Machine-learning estimates, not calculations

[surrogate HSE] baddeleyite (ZrO₂), Niᵢ–Liᵢ complex: binding energy (> 0 is attractive) for Liᵢ[0] + Niᵢ[1−] ⇌ (Liᵢ-Niᵢ)[1−] = 0.65 eV
[ML-predicted HSE] monoclinic HfO₂, Fᵢ–Cuᵢ complex: binding energy (> 0 is attractive) for Cuᵢ[2+] + Fᵢ[1−] ⇌ (Cuᵢ-Fᵢ)[1+] = 0.86 eV
[ML-predicted HSE] wurtzite GaN (space group P63mc), Te on N's site next to interstitial Cl: binding energy (> 0 is attractive) for Te(N)[1+] + Clᵢ[0] ⇌ (Te(N)-Clᵢ)[1+] = 0.22 eV
[ML-HSE] HfZrO₄ (space group Pc), Zn(Hf)–F(O) complex, an ordered alloy: binding energy (> 0 is attractive) for F(O)[1−] + Zn(Hf)[2−] ⇌ (F(O)-Zn(Hf))[3−] = 0.94 eV
[ML-predicted HSE] α-quartz SiO₂ (space group P3₂21), Liᵢ–C(Si) complex: binding energy (> 0 is attractive) for C(Si)[0] + Liᵢ[1−] ⇌ (C(Si)-Liᵢ)[1−] = 2.17 eV
[surrogate HSE] ZB GaAs, defect pair of the vanadium interstitial and substitutional hafnium on the gallium site: binding energy (> 0 is attractive) for Fermi level in the middle of the gap = -0.07 eV
[ML-predicted HSE] α-Al2O3 (space group R-3c), Cd on Al's site next to Cl on O's site: binding energy (> 0 is attractive) for Cd(Al)[1−] + Cl(O)[1+] ⇌ (Cd(Al)-Cl(O))[0] = 0.85 eV
[estimated HSE] diamond cubic Si (space group Fd-3m), Pd on Si's site next to interstitial K: binding energy (> 0 is attractive) for Pd(Si)[1−] + Kᵢ[1+] + e⁻ ⇌ (Pd(Si)-Kᵢ)[1−] = 0.76 eV
[estimated HSE] 4H-SiC (space group P63mc), As on Si's site next to S on C's site: binding energy (> 0 is attractive) for As(Si)[1+] + S(C)[1+] ⇌ (As(Si)-S(C))[2+] = -0.21 eV